Calculated results with some random noise added

When the Ti–H complex (Ti_Hf–H_i) in m-HfO2 is calculated with approximate HSE06, the (0/-2) defect level above the top of the valence band is 3.84 eV.